At the ML-r2SCAN shifted to the HSE06 gap level, tetrachlorostannane (SnCl4) (space group I4_1/amd) shows a RI at 589 nm (polarization ⊥ c) of 1.80. At the ML-r2SCAN+rVV10 level, Zr5Zn5Te9O6 (space group P-1) (at 300 K) shows a frequency at 50% cumulative lattice thermal conductivity of 33.3 cm⁻¹.